Approximate values: calculated results with some random noise added.

With the approximate r2SCAN+rVV10 with HSE06 band edges functional, the conduction offset (film less substrate) for a film of Ia-3 Y₂O₃(110) on R-3 ZnTiO₃(10-14) works out to 1.40 eV.
For reference, the approximate DFT-HSE06 binding energy (positive if they attract) (Al_Ga(0) + Si_Ga(+1) → Al_Ga–Si_Ga(+1)) for a nearest-neighbor Al_Ga–Si_Ga pair in InGaZnO₄ (indium gallium zinc oxide) (P2/m, chemically ordered alloy) is -0.03 eV.
With the approximate DFT-HSE06 functional, the transition level above valence band (0/-1) for a nearest-neighbor Cd_Ga–Fᵢ pair in hexagonal GaN (remark: Cd_Ga–F_i can rearrange into a lower defect) works out to about 1.23 eV.
Note on P_Sb at the InAs/GaSb(001) interface (sheet concentration of 1.33×10¹⁴ atoms/cm²): shift of the band offsets (InAs less GaSb) with approximate DFT-HSE06 is 0.0 eV.
Approximate DFT-r2SCAN predicts the upper bound on the migration barrier (in all three dimensions) for chlorine interstitial migration in ZrO₂ (zirconium oxide) (P4₂/nmc, tetragonal, 1+ charge state) (remark: r2SCAN's barrier changed by -1.27 eV from the smaller supercell to the larger, so it may not be converged in the cell's size; With this defect the whole of the smaller supercell can distort from the tetragonal structure, and fall in r2SCAN by 1.2 eV) to be 2.12 eV.
When Sn replacing Al or Ga at the interface of AlN grown on GaN(0001) (sheet concentration of 2.85×10¹⁴ atoms/cm²) is treated with approximate DFT-r2SCAN, the energy relative to the main interface site (in place of Ga, in the fifth atomic layer of GaN) is -0.11 eV.
Applied to the KNbO₃/LaAl₀.₅Sc₀.₅O₃ interface, strained to SrTiO₃ (001), approximate dielectric-dependent hybrid+SOC gives the hole barrier from the first layer into the second as about -0.1 eV.
If you need the metastable transition level above valence band (-1/-2) for a nearest-neighbor Hᵢ–Hᵢ pair in α-Al₂O₃ (R-3c), approximate DFT-r2SCAN gives 4.6 eV.
We report the approximate DFT-HSE06 transition level below conduction band (-1/-2) for a nearest-neighbor Al_Sn–Zn_Sn pair in rutile SnO₂ (P4₂/mnm) (remark: the host may rearrange around Al_Sn–Zn_Sn(-1)) as 0.97 eV.
Our approximate r2SCAN (VASP, relaxed) estimate of the shift of the electron barrier for the phosphorus impurity occupying silicon site 7 in plane 4, surrounded by 4 Si, at an amorphous Ti₀.₅₀Si₀.₅₀ contact on silicon (wide sample 5) is about -0.55 eV.
If approximate HSE06 (VASP, unrelaxed) is used for As for Si in plane 3 (site 2, with 2 Ge and 2 Si as neighbours) at a contact of amorphous Ti0.50(Si,Ge)0.50 on Si0.5Ge0.5, sample 12, the resulting shift of the electron barrier is about -1.1 eV.
Turning to the β-Al₁.₂₅In₀.₅Ga₀.₂₅O₃/β-Al₁.₅In₀.₂₅Ga₀.₂₅O₃ interface, strained to β-Al₁.₅In₀.₂₅Ga₀.₂₅O₃ (010), the approximate dielectric-dependent hybrid+SOC electron barrier from the first layer into the second amounts to 0.6 eV.
With approximate DFT-r2SCAN, the segregation energy at the deepest site for the Rh(Si) alloy at 700 K is -0.92 eV.
Entry for a film of R-3c InF₃(10-14) on R-3c Al₂O₃(11-23): approximate r2SCAN+rVV10 with HSE06 band edges valence offset (film less substrate) = about -2.92 eV.
In the case of a nearest-neighbor Sn_In–Zn_Ga pair in CuAu-I ordered In₀.₅Ga₀.₅As (chemically ordered alloy), the binding energy (positive if they attract) (between neutral defects) from approximate DFT-HSE06 is about 1.0 eV.
According to approximate DFT-r2SCAN, the binding energy (positive if they attract) (Sr_Hf(-2) + Ta_Hf(-4) → Sr_Hf–Ta_Hf(-6)) for a nearest-neighbor Sr_Hf–Ta_Hf pair in HfO₂ (hafnium oxide) (Pca2₁) (remark: some electrons of Sr_Hf–Ta_Hf(-6) may be the host's own; Sr_Hf–Ta_Hf(-6) may not be converged; some electrons of Ta_Hf(-4) may be the host's own) equals about -0.76 eV.
Note that the approximate r2SCAN+rVV10 work of separation for P42/nmc HfO2(100) on Pnma MoO3(100) is about 1.25 J/m².
The approximate HSE06+SOC functional places the shift of the electron barrier for S substituting for Ge in plane 3 (site 3, 3 Ge and 1 Si neighbors) at the a-Ti₀.₆₂(Si,Ge)0.38/Si₀.₅Ge₀.₅ interface, sample 4 at about -0.43 eV.
